Surrogate-model predictions

ML-r²SCAN+rVV10 gives MgF2(110) on a Ba2ZnN2(110) substrate a work of separation of 0.59 J/m².

ML-r²SCAN+rVV10 predicts that ZrW2(110) on an YRh2(110) substrate has a work of separation of 5.65 J/m².

ML-r²SCAN+rVV10 gives LiGa(111) on a V(110) substrate a work of separation of 2.62 J/m².

ML-r²SCAN+rVV10 gives V3Ge(100) on a Sc2C(0001) substrate a work of separation of 3.07 J/m².